Estimated by a model fitted to DFT

tetragonal ZrO2, interstitial Ag atom [0] | estimated r2SCAN | migration energy 1.33 eV
4H-SiC (P63mc), Al substituting for Si directly beside one Sn atom in place of a host C atom | ML-predicted HSE06 | binding energy for all-neutral constituents 1.33 eV